Crystal & Symmetry & Method & Result \\
\hline
La5Ti4Nb12Ru2Rh3 & I4/mcm & ML-r²SCAN & states at Fermi level 0.9 per eV per atom \\
LaNNiP & P4/nmm & ML-r²SCAN & longitudinal sound speed 6.3 km/s \\
Cu2GeNp & Cmcm & ML-r²SCAN & interband ε2 (1 eV) 29 \\
Cu12Zn3Ge & P4/mmm & ML-r²SCAN & lowest plasmon 13 eV \\
Zr2N3 & Cmcm & ML-r²SCAN & lowest plasma frequency 1.4 eV \\
CaLa2Te4 & I-42d & ML-r²SCAN & distance to the next conduction band 0.0 eV \\
Au5Be2Cr3 & P4/mmm & ML-r²SCAN & size of the spin polarisation at Fermi level 0 % \\
Ga21InLa7Pt37Si2 & I4/mmm & ML-r²SCAN & wavelength (dip in reflectance) 517 nm \\